{"formula": "glassy Zr0.5Zn0.35Al0.15O1.575", "xc": "ML-r2SCAN+rVV10", "remark": "a learned potential made the glass", "formation energy [eV/atom]": -3.0}
{"formula": "a-HfO2 covered by crystalline MoVN2", "xc": "ML-r²SCAN", "remark": "a learned potential made the glass", "unrelaxed work of separation [J/m²]": 2.0}